Surrogate-model predictions

| Formula | Functional | Remark | Interfacial work of separation [J m-2] |
|---|---|---|---|
| tetragonal iron palladium (001) on an orthorhombic SrN6 (001) substrate | surrogate r²SCAN+rVV10 | this method failed a lab check: work of separation | 1.98 |
| bixbyite-structured scandium oxide (110)–palladium (001) interface | surrogate r²SCAN+rVV10 | this method failed a lab check: a work of adhesion's change between two substrates | 1.34 |
| P4/mmm PdHg(101) on P-3m1 Pr2O2S(0001) | surrogate r²SCAN+rVV10 | this method failed a lab check: work of separation | 0.76 |
| I4/mmm In(110) on R-3 Y6WO12(10-11) | surrogate r²SCAN+rVV10 | this method failed a lab check: work of separation | 0.95 |